ML estimates for materials that may not exist (not simulated directly).

Y9Mg4IrRu [Pmma] | ML-r²SCAN | width of the hyperbolic region: 0.000 eV
monoclinic GaRu₂Ag₂ [C2/c] | ML-r²SCAN | width of the hyperbolic region: 0.000 eV
orthorhombic GaIrPd [I2₁2₁2₁] | ML-r²SCAN | width of the hyperbolic region: 0.000 eV
orthorhombic Sn₅Ni₆La₃ [Immm] | ML-r²SCAN | width of the hyperbolic region: 0.000 eV
monoclinic Al₂Pd₄La₃ [C2/m] | ML-r²SCAN | width of the hyperbolic region: 0.000 eV
Hf3Ta2IrPt7 [P-1] | ML-r²SCAN | width of the hyperbolic region: 0.000 eV
La5Sn4 [C2/m] | ML-r²SCAN | width of the hyperbolic region: 0.000 eV
monoclinic GeNb₂Te₄ [P2/m] | ML-r²SCAN+rVV10 | width of the hyperbolic region: 0.001 eV
monoclinic Nb₅TaC₄ [C2/m] | ML-r²SCAN | width of the hyperbolic region: 0.000 eV
rhombohedral AgNiZrSr [R3m] | ML-r²SCAN | width of the hyperbolic region: 0.000 eV
tetragonal Ag₅Nb₄Mg [P4/mmm] | ML-r²SCAN | width of the hyperbolic region: 0.000 eV
rhombohedral SnZnPd₄Sc₂ [R3̄m] | ML-r²SCAN | width of the hyperbolic region: 0.000 eV